Machine-learning estimates, not calculations

| Compound | Functional | Remark | Work of separation [J/m²] |
|---|---|---|---|
| Im-3m Ta(110) on P-3m1 Ac2O3(0001) | ML-estimated r2SCAN+rVV10 | this method failed a lab check: work of separation | 1.75 |
| TiRe(111)/YGe3(021) interface | ML-estimated r2SCAN+rVV10 | - | 4.11 |
| Rh(100)/Cd2GeAs4(001) interface | ML-estimated r2SCAN+rVV10 | this method failed a lab check: work of separation | 2.72 |
| Cu(001)–wurtzite-type AlN(11−20) interface | ML-estimated r2SCAN+rVV10 | this method failed its lab check | 1.86 |
| Ga2Se3(010)/Xe(111) interface | ML-estimated r2SCAN+rVV10 | - | 0.18 |
| CoGe2(201)/MgAl2O4(110) interface | ML-estimated r2SCAN+rVV10 | this method failed a lab check: work of separation | 0.89 |
| ZrB2(0001)/Y2BiO2(001) interface | ML-estimated r2SCAN+rVV10 | - | 3.8 |
| Mg(0001)/CaAgP(10-10) interface | ML-estimated r2SCAN+rVV10 | this method failed a lab check: work of separation | 1.68 |
| TbHg(100)/Rh(100) interface | ML-estimated r2SCAN+rVV10 | - | 4.51 |
| I-42d CuInS2(110) on Cmc21 Bi2SiO5(110) | ML-estimated r2SCAN+rVV10 | - | 0.99 |
| TiSi2(001) [Fddd]/PbF2(111) interface | ML-estimated r2SCAN+rVV10 | this method failed a lab check: work of separation | 1.2 |
| 6H SiC(0001)B/Ba2BiSbO6(10-11) interface | ML-estimated r2SCAN+rVV10 | - | 2.59 |